Y₅IrCu₄ [P4/mmm, no. 123] by ML-r2SCAN meta-GGA -> maximum plasma energy ħω_p 4.91 eV